Crystal	Symmetry	Theory	Ionic contribution to the dielectric constant
Cd2In3S4Se4Tl	P21/m	ML-r2SCAN and r2SCAN+rVV10	7.9
BaBi2O4	P6322	ML-r2SCAN	10.9
F3FeK	Cmmm	ML-r2SCAN+U and HSE06	6.0
SrTiO3	R-3	ML-r2SCAN	17.8
O7SbSm3	Cmcm	ML-r2SCAN and HSE06	21.1
In2Se5Sr4Te2	P4/mbm	ML-r2SCAN and r2SCAN+rVV10	7.6
La2MoO6	Pmn21	ML-r2SCAN	15.5
CuIn2KP4	Cmcm	ML-r2SCAN and PBEsol	7.7
CaFe2O4	Fd-3m	ML-r2SCAN+U and HSE06	13.4
MnO24P6Sb3	P1	ML-r2SCAN+U and HSE06	4.01
Cu2O4Si	R-3	ML-r2SCAN+U and PBEsol+U	2.56
Fr6MgO10Se2Te	P21/c	ML-r2SCAN	7.0